trigonal ZnLiNaTe2 (P3m1, No. 156) | ML-DD-RSH-CAM with spin-orbit coupling | estimated electronic band gap 2.0 eV
orthorhombic ScMg4Rb3KSb5 (Pbam, No. 55) | ML-HSE06 | estimated electronic band gap 1.4 eV
monoclinic Ti5InS8 (C2/m, No. 12) | ML-HSE06 | estimated electronic band gap 0.2 eV
monoclinic Bi3Mg2Sr2 (C2/m, No. 12) | ML-HSE06 | estimated electronic band gap 0.5 eV
NaGdHf2O6 (Pmn21) | ML-HSE06 | estimated electronic band gap 6.2 eV
tetragonal Y5SbTe5 (P4/mmm, No. 123) | ML-HSE06 | estimated electronic band gap 0.0 eV
monoclinic Ga2GeSe6 (C2/c, No. 15) | ML-HSE06 | estimated electronic band gap 2.1 eV
trigonal CoNa2Te2F (P-3m1, No. 164) | ML-HSE06 | estimated electronic band gap 0.9 eV
ScNi2Si2 (I4/mmm) | ML-HSE06 | estimated electronic band gap 0.0 eV
hexagonal AlCd (P63/mmc, No. 194) | ML-HSE06 | estimated electronic band gap 0.0 eV
monoclinic In18TlAs5S36 (Pm, No. 6) | ML-HSEsol | estimated electronic band gap 1.7 eV
MgScReN4 (R3) | ML-HSE06 | estimated electronic band gap 3.3 eV
monoclinic HgCu2SiTe3S (Cm, No. 8) | ML-HSE06 | estimated electronic band gap 0.8 eV
Y2O2(SO4) (C2/c) | ML-HSE06 | estimated electronic band gap 7.1 eV
triclinic Hf7TiP16O56 (P-1, No. 2) | ML-PBE0 | estimated electronic band gap 5.3 eV
tetragonal In4TeWO12 (P-4, No. 81) | ML-GW (G0W0 from r²SCAN) | estimated electronic band gap 3.5 eV
monoclinic Al2SeF4 (P2/m, No. 10) | ML-HSE06 | estimated electronic band gap 2.9 eV
orthorhombic Pr3O4Cl (Cmcm, No. 63) | ML-HSE06 (remark: 4f levels left out) | estimated electronic band gap 5.3 eV
Na32Hg6GeTe16Se (R-3m) | ML-GW (G0W0 from HSE06) | estimated electronic band gap 2.1 eV
triclinic C20H16NiN6O10 (P-1, No. 2) | ML-HSE06 | estimated electronic band gap 3.3 eV
monoclinic Nb2CrTe6 (C2/m, No. 12) | ML-HSE06 | estimated electronic band gap 0.0 eV
trigonal VAl38N39 (P31m, No. 157) | ML-HSE06 | estimated electronic band gap 3.1 eV
TlGa3Cl8 (C2/m) | ML-HSE06 | estimated electronic band gap 4.9 eV
tetragonal GaInZnS4 (I4/m, No. 87) | ML-HSE06 | estimated electronic band gap 2.8 eV
trigonal ZrAg2Cs2Se2S2 (P-3m1, No. 164) | ML-HSE06 | estimated electronic band gap 1.5 eV
monoclinic GaInSeTe2 (Cc, No. 9) | ML-HSE06 | estimated electronic band gap 1.5 eV
hexagonal AlVHfC (P63mc, No. 186) | ML-HSE06 | estimated electronic band gap 0.0 eV
NaNiGa2 (Cmcm) | ML-HSE06 | estimated electronic band gap 0.0 eV
AgPt2AuO4 (P2/m) | ML-HSE06 | estimated electronic band gap 1.0 eV
Mg2RhBi (P4/mmm) | ML-HSE06 | estimated electronic band gap 0.0 eV
tetragonal Re2SnO8 (P-4, No. 81) | ML-HSE06 | estimated electronic band gap 3.6 eV
RbLaTa4O12 (Amm2) | ML-HSE06 | estimated electronic band gap 3.9 eV